Rough figures, taken from calculations and perturbed at random

Crystal  System  Method  Binding energy with the Fermi level at the conduction band's bottom [eV]
silicon  B-on-Si substitution and the Sb-on-Si substitution side by side  approximate HSE06  0.55